{"compound": "non-crystalline Si0.58Ti0.22Mg0.2O1.8", "method": "an ML model of a learned potential", "volumetric mass density [g cm⁻³]": 2.65}
{"compound": "non-crystalline Se0.75As0.15S0.1", "method": "an ML model of a learned potential", "volumetric mass density [g cm⁻³]": 3.93}
{"compound": "non-crystalline Ta0.39Si0.31Al0.3O2.045", "method": "an ML model of a learned potential", "volumetric mass density [g cm⁻³]": 4.36}
{"compound": "amorphous As43Te57", "method": "an ML model of a learned potential", "volumetric mass density [g cm⁻³]": 5.42}
{"compound": "amorphous Si54Y25Sc14Al7 oxide", "method": "an ML model of a learned potential", "volumetric mass density [g cm⁻³]": 3.25}
{"compound": "non-crystalline S0.43As0.34Ge0.18Te0.05", "method": "an ML model of a learned potential", "volumetric mass density [g cm⁻³]": 3.46}
{"compound": "amorphous La55Si45 oxide", "method": "an ML model of a learned potential", "volumetric mass density [g cm⁻³]": 4.79}
{"compound": "non-crystalline Ga0.77Mg0.23Ox", "method": "an ML model of a learned potential", "volumetric mass density [g cm⁻³]": 4.00}
{"compound": "non-crystalline Si0.68Sc0.32O1.84", "method": "an ML model of a learned potential", "volumetric mass density [g cm⁻³]": 2.59}
{"compound": "non-crystalline Ta0.48Al0.3Ga0.22O1.98", "method": "an ML model of a learned potential", "volumetric mass density [g cm⁻³]": 5.49}
{"compound": "non-crystalline Se0.36As0.29Te0.16Si0.1Ge0.09", "method": "an ML model of a learned potential", "volumetric mass density [g cm⁻³]": 4.22}
{"compound": "amorphous Ga10As15Si10S52Se13", "method": "an ML model of a learned potential", "volumetric mass density [g cm⁻³]": 2.84}
{"compound": "non-crystalline Se0.35Ge0.34As0.16Te0.15", "method": "an ML model of a learned potential", "volumetric mass density [g cm⁻³]": 4.67}
{"compound": "non-crystalline lanthanum silicon oxynitride (La0.65Si0.35O0.963N0.474)", "method": "an ML model of a learned potential", "volumetric mass density [g cm⁻³]": 5.34}
{"compound": "non-crystalline gallium oxynitride (GaO1.147N0.235)", "method": "an ML model of a learned potential", "volumetric mass density [g cm⁻³]": 4.35}
{"compound": "non-crystalline germanium lanthanum oxynitride (Ge0.69La0.31O1.435N0.273)", "method": "an ML model of a learned potential", "volumetric mass density [g cm⁻³]": 4.75}
{"compound": "non-crystalline silicon yttrium aluminum oxynitride (Si0.57Y0.23Al0.2O1.365N0.28)", "method": "an ML model of a learned potential", "volumetric mass density [g cm⁻³]": 3.24}
{"compound": "non-crystalline As0.65Te0.35", "method": "an ML model of a learned potential", "volumetric mass density [g cm⁻³]": 5.14}
{"compound": "non-crystalline silicon scandium oxynitride (Si0.65Sc0.35O1.282N0.362)", "method": "an ML model of a learned potential", "volumetric mass density [g cm⁻³]": 2.91}
{"compound": "non-crystalline Se0.81Si0.09Ge0.08As0.02", "method": "an ML model of a learned potential", "volumetric mass density [g cm⁻³]": 3.76}
{"compound": "non-crystalline Se0.57Te0.34Sb0.09", "method": "an ML model of a learned potential", "volumetric mass density [g cm⁻³]": 5.06}
{"compound": "non-crystalline silicon magnesium oxynitride (Si0.92Mg0.08O1.126N0.53)", "method": "an ML model of a learned potential", "volumetric mass density [g cm⁻³]": 2.58}
{"compound": "non-crystalline silicon germanium oxynitride (Si0.75Ge0.25O1.063N0.624)", "method": "an ML model of a learned potential", "volumetric mass density [g cm⁻³]": 2.92}
{"compound": "non-crystalline silicon titanium oxynitride (Si0.96Ti0.04O1.381N0.413)", "method": "an ML model of a learned potential", "volumetric mass density [g cm⁻³]": 2.47}
{"compound": "non-crystalline Si0.9Sr0.07Y0.03Ox", "method": "an ML model of a learned potential", "volumetric mass density [g cm⁻³]": 2.42}
{"compound": "non-crystalline Se0.82Ge0.11Ga0.07", "method": "an ML model of a learned potential", "volumetric mass density [g cm⁻³]": 4.13}
{"compound": "non-crystalline Si0.61Y0.34Mg0.05O1.78", "method": "an ML model of a learned potential", "volumetric mass density [g cm⁻³]": 3.33}
{"compound": "non-crystalline Ge0.69Sc0.31O1.84", "method": "an ML model of a learned potential", "volumetric mass density [g cm⁻³]": 3.62}
{"compound": "amorphous As73Al18Ti9 oxide", "method": "an ML model of a learned potential", "volumetric mass density [g cm⁻³]": 3.39}
{"compound": "non-crystalline Si0.89Sc0.08Ta0.03Ox", "method": "an ML model of a learned potential", "volumetric mass density [g cm⁻³]": 2.40}
{"compound": "non-crystalline silicon magnesium tantalum oxynitride (Si0.76Mg0.18Ta0.06O1.392N0.306)", "method": "an ML model of a learned potential", "volumetric mass density [g cm⁻³]": 2.90}
{"compound": "non-crystalline Ge0.39Se0.33Si0.24Te0.04", "method": "an ML model of a learned potential", "volumetric mass density [g cm⁻³]": 4.18}